crystal & symmetry & theory & bulk modulus [GPa] \\
\hline
Fe$_4$GeIr$_2$Sb & P-62m & ML-DFT (r2SCAN) & 172 \\
Ir$_2$NiO$_6$Pd & Cmmm & ML-DFT (r2SCAN) & 220 \\
F$_2$Pd$_2$RhSc$_2$Tc & C2/m & ML-DFT (r2SCAN) & 118 \\
Au$_3$RhSb$_2$ & P4/mmm & ML-DFT (r2SCAN) & 116 \\